Surrogate-model predictions

[ML-predicted r2SCAN+rVV10] body-centered tetragonal In (101)/rhombohedral Ni3C (10-14) interface: work of separation (WoS) = 3.19 J m⁻²
[ML-predicted r2SCAN+rVV10] bcc Mo (100)/hexagonal NdGa2 (10-11) interface: work of separation (WoS) = 3.56 J m⁻²